Surrogate-model predictions for real and hypothetical materials (not first-principles results).

formula; symmetry; functional; remark; excess of the least direct gap over the band gap by DD-r2SCANH [eV]
orthorhombic ordered Sr3CaSnAs1.5P2.5; #29; ML-DD-r2SCANH with spin-orbit coupling; -; 0.00
monoclinic BaIn2O4; #11; ML-DD-r2SCANH; -; 0.13
monoclinic ordered MgGeAs0.5P1.5; #5; ML-DD-r2SCANH with spin-orbit coupling; -; 0.03
tetragonal BeAlBS4; #82; ML-DD-r2SCANH; -; 0.01
monoclinic ordered BiIn0.5Ga0.5O3; #14; ML-DD-r2SCANH; -; 0.09
orthorhombic RaNdCdAsSe2; #62; ML-DD-r2SCANH; 4f levels left out; 0.00
orthorhombic TlSeF5; #62; ML-DD-r2SCANH with spin-orbit coupling; -; 0.04
monoclinic Be10Po3Te5O2; #8; ML-DD-r2SCANH with spin-orbit coupling; -; 0.12